# Predictions of a model fitted to DFT (not calculations)

ML-r²SCAN+rVV10 gives Y4SiSe3(2 1 0) surface in Pm-3m a vacuum work function of 2.96 eV.
ML-r²SCAN+rVV10 with HSE06 band edges predicts that Al on In's site in MgIn3SnP5 in P21 (in the growth that favours it most) (remark: further charges may be stable) has a formation energy with the Fermi level at midgap of 0.02 eV.